# Predictions of a model fitted to DFT for materials that may not exist (not calculations)

## non-crystalline Si-Ta-O (cation ratio Si:Ta = 90:10)
an ML model of a learned potential results
density ρ: 2.68 g cm⁻³

## amorphous S47Sb9Se21Si23
an ML model of a learned potential results
density ρ: 2.59 g cm⁻³

## amorphous SiScZrOxNy (Si:Sc:Zr = 61:27:12, O:N = 88:12)
an ML model of a learned potential results
density ρ: 3.05 g cm⁻³

## amorphous Y0.45La0.42Si0.13O1.565
an ML model of a learned potential results
density ρ: 5.27 g cm⁻³

## amorphous Ga23Se77
an ML model of a learned potential results
density ρ: 4.38 g cm⁻³

## amorphous AlScOxNy (Al:Sc = 79:21, O:N = 83:17)
an ML model of a learned potential results
density ρ: 3.16 g cm⁻³

## amorphous Ge17Sb18Se49Te16
an ML model of a learned potential results
density ρ: 4.78 g cm⁻³

## amorphous As49Ge5S27Se9Si10
an ML model of a learned potential results
density ρ: 3.46 g cm⁻³

## amorphous Ge11Sb19Te70
an ML model of a learned potential results
density ρ: 5.80 g cm⁻³

## amorphous Si0.66Al0.18Ti0.1La0.06O1.88
an ML model of a learned potential results
density ρ: 2.57 g cm⁻³

## amorphous Ge10Sb17S73
an ML model of a learned potential results
density ρ: 3.06 g cm⁻³

## amorphous As47Y39Ti14 oxynitride with 6% N
an ML model of a learned potential results
density ρ: 4.48 g cm⁻³

## amorphous Ga11Ge33Se40Si16
an ML model of a learned potential results
density ρ: 4.31 g cm⁻³

## amorphous Si35S65
an ML model of a learned potential results
density ρ: 1.79 g cm⁻³

## melt-quenched amorphous 79.5SiO₂·15.1La₂O₃·5.4Ta₂O₅
an ML model of a learned potential results
density ρ: 3.77 g cm⁻³

## amorphous Si45Y32Ta23 oxynitride with 20% N
an ML model of a learned potential results
density ρ: 4.88 g cm⁻³

## amorphous Si0.49Ta0.31Al0.2O2.055
an ML model of a learned potential results
density ρ: 3.79 g cm⁻³

## amorphous Al0.65Ta0.24Si0.11O1.795
an ML model of a learned potential results
density ρ: 4.28 g cm⁻³

## amorphous Sb49Te51
an ML model of a learned potential results
density ρ: 6.04 g cm⁻³

## amorphous Br4Se57Si14Te25
an ML model of a learned potential results
density ρ: 4.19 g cm⁻³

## amorphous As30Ge4S44Si22
an ML model of a learned potential results
density ρ: 2.56 g cm⁻³

## amorphous YSiSrOxNy (Y:Si:Sr = 45:41:14, O:N = 77:23)
an ML model of a learned potential results
density ρ: 4.19 g cm⁻³

## amorphous Ge5Sb28Te67
an ML model of a learned potential results
density ρ: 5.98 g cm⁻³

## amorphous As52Ta48 oxide
an ML model of a learned potential results
density ρ: 5.11 g cm⁻³